Rough figures, taken from calculations and perturbed at random

Calculations on Sn substituting for Si next to the Ga-on-Si substitution in α-quartz SiO2 with approximate HSE06 yield a binding energy (positive if they attract) (Ga_Si(-1) + Sn_Si(0) → Ga_Si–Sn_Si(-1)) of 0.08 eV.
Calculations on a H_i interstitial in zinc-blende CdTe [F-43m] with approximate HSE06 yield a E(+1/-1) − E_VBM of 0.83 eV.
With approximate HSE06, we obtain for Mg on the Hf site paired with a Cu interstitial in monoclinic HfO2 an association energy for Mg_Hf(-2) + Cu_i(-1) → Mg_Hf–Cu_i(-3) of -0.08 eV.
Calculations on P on N's site next to a vacancy of Ga in α-GaN with approximate HSE06 (remark: P_N–v_Ga can rearrange into a lower defect) yield a ε(-1/-2) referenced to the valence band edge of 2.22 eV.
Calculations on Na on Zn's site next to Na on Zn's site in wurtzite ZnO with approximate HSE06 (remark: a level of Na_Zn may be missing) yield a binding energy of the -1 complex of 0.51 eV.
Calculations on a complex of substitutional Cl on the C sublattice and a H atom at an interstitial site in 4H-SiC [P63mc] with approximate HSE06 yield an association energy for Cl_C(+1) + H_i(-1) → Cl_C–H_i(0) of 1.34 eV.
Calculations on the first-neighbour pair formed by Sc on the Zr sublattice and the Sc-on-Zr substitution in monoclinic ZrO2 with approximate HSE06 yield an energy of the 0/-2 transition above the valence band top of 1.29 eV.
With approximate HSE06, we obtain for a Cl atom occupying a S site beside Al on the Zn site in zinc-blende ZnS [F-43m] (remark: the host may rearrange around Al_Zn–Cl_S(0)) a binding energy in the neutral charge state of 0.86 eV.